Neural-network predictions for materials that may not exist (not simulated directly)

Ag5Au3S4 (P1), Ba on S's site
functional: ML-r2SCAN+rVV10 with HSE06 band edges
remark: further charges may be stable
charge-state transition level (1+/0) referenced to the VBM: 0.97 eV

cubic Mg2Sn(111) with a tetragonal ZnSnP2(110) overlayer, fit 3
functional: ML-r2SCAN+rVV10 with HSE06 band edges
VBO (ZnSnP2 − Mg2Sn): -0.82 eV

scandium rhodium antimonide (ScRh3Sb) (I4mm)
functional: ML-r²SCAN
shear modulus μ: 60 GPa

intermetallic NbPd6Au2 (P42/mnm)
functional: ML-r²SCAN
plasma frequency: 3.60 eV

intermetallic Sr8ZnAl2 (Pc)
functional: ML-r²SCAN
electrical resistivity at 300 K: 133 μΩ·cm

barium tin fluoride (BaSn2F6) (C2/c)
functional: ML-r²SCAN
bulk modulus B: 23.1 GPa

Mn5Se4S4(1-10) (P-1)
functional: ML-RPBE
adsorption energy of atomic hydrogen at the GGA-RPBE level: 0.01 eV

LaSrBSe4(110) (P21/m), from the bulk band edges
functional: ML-HSE
ionization potential: 5.81 eV

Al2CdSiP4(110) (P21/c)
functional: ML-r²SCAN
surface energy γ: 0.80 J m⁻²

In0.6875Ga0.3125As0.125P0.875/InxAl1−xP (x = 0.8125) heterostructure, (110) orientation, at the in-plane lattice constant of InAs
functional: ML-HSE06 + spin-orbit coupling
remark: this method failed a lab check
VBO (In0.6875Ga0.3125As0.125P0.875 − In0.8125Al0.1875P): 0.19 eV

amorphous Hf73Y20Al4Zr3 oxide
functional: ML-r²SCAN
remark: a learned potential made the glass
DC dielectric constant: 19.0

Sc4GeTeSe2 (P2/m)
functional: ML-r2SCAN+rVV10
predicted bandgap energy: 0.00 eV